# Values estimated by a neural network for materials that may not exist (not first-principles results)

ML-DFT (r2SCAN) run on rhombohedral Rb6NpO6 [R-3], (0001) slab finished: valence band maximum below the vacuum level = 1.55 eV
ML-r²SCAN+rVV10 run on tetragonal Mg3Se4 [P-421m], (101) slab finished: valence band maximum below the vacuum level = 5.77 eV
ML-r²SCAN+rVV10 run on orthorhombic ZnMgPI [Pmma], (001) slab finished: valence band maximum below the vacuum level = 5.62 eV
ML-r²SCAN+rVV10 run on MgIn2GeN4 [Pc], (010) surface finished: valence band maximum below the vacuum level = 5.06 eV
ML-r²SCAN+U run on rhombohedral Fe5Ni2BMo2O17 [R3m], (11-20) slab finished: valence band maximum below the vacuum level = 6.68 eV
ML-r²SCAN+rVV10 run on Li2ThP2 [P-3m1], (0001) surface finished: valence band maximum below the vacuum level = 3.72 eV
ML-r²SCAN+rVV10 run on Fr2CdS2 [Ibam], (010) surface finished: valence band maximum below the vacuum level = 3.58 eV
ML-DFT (r2SCAN) run on Mg3BeS4 [I-42m], (001) surface finished: valence band maximum below the vacuum level = 6.43 eV
ML-DFT (r2SCAN) run on tetragonal GeS [P42/mnm], (110) slab finished: valence band maximum below the vacuum level = 4.79 eV
ML-r²SCAN+rVV10 run on triclinic Y2MoO3(CO3)3 [P-1], (001) slab finished: valence band maximum below the vacuum level = 8.05 eV
ML-r²SCAN+rVV10 run on orthorhombic CsNdCdTe3 [Cmcm], (010) slab (remark: 4f levels left out) finished: valence band maximum below the vacuum level = 3.16 eV
ML-DFT (r2SCAN) run on orthorhombic Rb3Cu2O5 [Cmcm], (010) slab finished: valence band maximum below the vacuum level = 3.89 eV
ML-DFT (r2SCAN) run on orthorhombic Na2Y2BSe5 [Pmmn], (102) slab finished: valence band maximum below the vacuum level = 4.33 eV
ML-r²SCAN+rVV10 run on Yb8Nd4Se2SO15 [Pc], (010) surface (remark: 4f levels left out) finished: valence band maximum below the vacuum level = 4.85 eV
ML-DFT (r2SCAN) run on rhombohedral Ca2NF [R-3m], (0001) slab finished: valence band maximum below the vacuum level = 3.58 eV
ML-r²SCAN+rVV10 run on ZnSe [P63mc], (11-20) surface finished: valence band maximum below the vacuum level = 6.01 eV
ML-DFT (r2SCAN) run on trigonal K2Fe2Sb2O7 [P-3m1], (0001) slab finished: valence band maximum below the vacuum level = 4.27 eV
ML-r²SCAN+rVV10 run on orthorhombic LiCuSnO2 [Pnma], (101) slab finished: valence band maximum below the vacuum level = 4.04 eV
ML-DFT (r2SCAN) run on orthorhombic Ba5As2O2 [Ima2], (110) slab finished: valence band maximum below the vacuum level = 2.28 eV
ML-DFT (r2SCAN) run on trigonal TeS2O8 [P3], (0001) slab finished: valence band maximum below the vacuum level = 8.55 eV
ML-DFT (r2SCAN) run on orthorhombic NdAlS3 [Pnma], (121) slab (remark: 4f levels left out) finished: valence band maximum below the vacuum level = 6.20 eV
ML-r²SCAN+U run on monoclinic Al4GeW3O14 [P21], (001) slab finished: valence band maximum below the vacuum level = 5.83 eV
ML-DFT (r2SCAN) run on monoclinic RbGdSiS4 [P2], (100) slab finished: valence band maximum below the vacuum level = 4.58 eV
ML-r²SCAN+rVV10 run on tetragonal Cd2SbBr [I-42d], (102) slab finished: valence band maximum below the vacuum level = 5.22 eV
ML-DFT (r2SCAN) run on triclinic Mg2Ti2GeSiO10 [P-1], (132) slab finished: valence band maximum below the vacuum level = 7.27 eV
ML-DFT (r2SCAN) run on AgBe2LaO4 [Pmn21], (010) surface finished: valence band maximum below the vacuum level = 5.34 eV
ML-r²SCAN+rVV10 run on orthorhombic ordered Bi2Te0.5S2.5 [Pmn21], (010) slab finished: valence band maximum below the vacuum level = 5.68 eV
ML-DFT (r2SCAN) run on Ba3Y4O9 [R32], (02-27) surface finished: valence band maximum below the vacuum level = 3.99 eV
ML-r²SCAN+U run on monoclinic TiV2O6 [Cm], (001) slab finished: valence band maximum below the vacuum level = 5.73 eV
ML-r²SCAN+U run on MnB2O4 [P21/c], (100) surface finished: valence band maximum below the vacuum level = 5.28 eV
ML-DFT (r2SCAN) run on orthorhombic K2NaOsPbO7 [Cmc21], (010) slab finished: valence band maximum below the vacuum level = 3.92 eV
ML-DFT (r2SCAN) run on tetragonal CsZn4As3 [P4/mmm], (001) slab finished: valence band maximum below the vacuum level = 1.46 eV